# Predictions of a model fitted to DFT for known or invented materials (not first-principles results)

Cs3La2US6 in Ia-3 was studied in ML-r2SCAN and r2SCAN+rVV10, where its optical dielectric constant equals 5.59.

Within ML-r2SCAN with HSE06 band edges, Fe incorporated on the Sn sublattice (FeSn) in Sr2TiSnSi2O10 in P-1 (defect formation energy minimized over growth conditions) (remark: further charges may be stable) is found to have a defect formation energy with E_F halfway between the VBM and CBM of 0.62 eV.

a-Ge-In-Si-O (cation ratio Ge:In:Si = 49:37:14) was studied in ML-r²SCAN (remark: a learned potential made the glass), where its zero-frequency dielectric constant equals 9.8.

Al2Rh2Sn in P4/mbm was studied in ML-r²SCAN, where its bare plasma frequency ω_pl equals 4.95 eV.

Within ML-r²SCAN, TaGe2 on GaSb(110) is found to have an interface energy E_int of 1.15 J m-2.

Within ML-r2SCAN+U+rVV10, VO(HPO4)·4H2O in P-1 is found to have a m_h* of 17.2 mₑ.

A La-on-Lu antisite (LaLu) in SrLa2Lu2O7 in P42/mnm (defect formation energy minimized over growth conditions) was studied in ML-r2SCAN with HSE06 band edges (remark: further charges may be stable), where its defect formation energy with E_F halfway between the VBM and CBM equals 0.70 eV.

An Ag monovacancy (VAg) in AgBiO2 in R-3m was studied in ML-r2SCAN with HSE06 band edges (remark: further charges may be stable), where its (−/0) CTL above the VBM equals 0.07 eV.

Mg4CdSe5 in P21/c was studied in ML-r2SCAN, quasi-harmonic to first order, where its α_V/3 at 300 K (r2SCAN) equals 9.1 ppm/K.

Within ML-r²SCAN, TaMg4 in I4/m is found to have a resistivity ρ at 300 K of 22.1 uOhm cm.

Lu2As2O7 in Fd-3m was studied in ML-r2SCAN+U, where its electron band mass equals 0.65 mₑ.

Within an ML model of a dielectric-dependent hybrid + spin-orbit coupling, NaNbO3/Ba0.5Pb0.5Zr0.5Ge0.5O3 on PrScTe3(001) (remark: this method failed a lab check) is found to have a VBM of NaNbO3 relative to Ba0.5Pb0.5Zr0.5Ge0.5O3 of -0.30 eV.

Within ML-r2SCAN+rVV10, AgMg(110) on top of Re-terminated ReB2(0001) (remark: this method failed a lab check) is found to have an ideal work of separation (W_sep) of 2.95 J m-2.

monolayer PtS2 on TiC(100) was studied in ML-r2SCAN+rVV10, where its work of separation without relaxation equals 0.69 J m-2.

Within ML-r2SCAN+rVV10 with HSE06 band edges, a Se-on-Be antisite (SeBe) in BeSe in P63mc (defect formation energy minimized over growth conditions) (remark: further charges may be stable) is found to have a defect formation energy with E_F halfway between the VBM and CBM of 2.76 eV.

Within ML-r²SCAN, the Cu host with S solute at T = 500 K is found to have a free energy of grain boundary segregation of -1.00 eV.